Be2Si2AsP3 (#5), Ga_Si center
functional: ML-HSE06 hybrid DFT
remark: further charges may be stable
acceptor level (0/−) above Ev: 0.04 eV

CNbSbO5 (#63)
functional: ML-r2SCAN+rVV10
estimated VBM–CBM gap: 1.55 eV

(10-10)-oriented Sc2SbP surface (#194)
functional: ML-r2SCAN meta-GGA
surface energy σ: 0.91 J/m^2

monolayer GaTe on 1T-TaSe2
functional: ML-r2SCAN+rVV10
work of separation without relaxation: 0.26 J/m^2

Ga3PdSc (#221)
functional: ML-r2SCAN meta-GGA
Drude plasma energy ħΩ_p: 3.85 eV

Si0.75Ge0.25/Si0.875Ge0.09375Sn0.03125 on Si(001)
functional: ML-HSE06 + SOC
remark: this method failed a lab check
conduction band offset (Si0.875Ge0.09375Sn0.03125 relative to Si0.75Ge0.25): -0.06 eV

(0001)-oriented Al6Br7 surface (#166)
functional: ML-RPBE
workfunction: 4.08 eV

ScYC2F14 (#147)
functional: ML-HSE06 hybrid DFT
ε∞: 1.93